Machine-learning estimates, not calculations

ML-HSE06 gives an O self-interstitial adjacent to a Hf vacancy defect in HfO2 [Pca21, No. 29] (remark: shallow levels aren't counted) an E(2+/0) - E_VBM of 1.09 eV.